CaGa2Ge2O8 [P-3], at 300 K by ML-DFT-r2SCAN -> lattice component of thermal diffusivity 2.26 mm²/s
Pr4Ir3Ag [No. 166] by ML-DFT-r2SCAN -> elastic anisotropy (universal index) 0.32